TiZrAgCo3 (P4/nmm), (101) surface by ML-r²SCAN => surface energy γ 2.19 J m-2
K2Ag (P-3m1), (01-12) surface by ML-r²SCAN+rVV10 => surface energy γ 0.15 J m-2